Estimated by a model fitted to DFT

{"formula": "yttrium monosilicide (111) covered by ditungsten carbide (010)", "xc": "ML-predicted r²SCAN+rVV10", "ideal work of separation (W_sep) [J m⁻²]": 3.52}